Estimated by a model fitted to DFT

LaAsTe(001) (Pnma)/MgI₂(011̄1) (P3̄m1) interface; surrogate r²SCAN+rVV10; work of separation 0.75 J/m²
Bi(0001) deposited on MoO₃(100); surrogate r²SCAN+rVV10 (remark: this method failed a lab check: a work of adhesion's change between two substrates); work of separation 0.52 J/m²
SnS₂(0001) (P3̄m1)/YOF(0001) (R3̄m) interface; surrogate r²SCAN+rVV10; work of separation 0.41 J/m²
In(101) deposited on N-terminated Ta₂N(0001); surrogate r²SCAN+rVV10 (remark: this method has passed no lab check, and failed one on pairs that react); work of separation 1.13 J/m²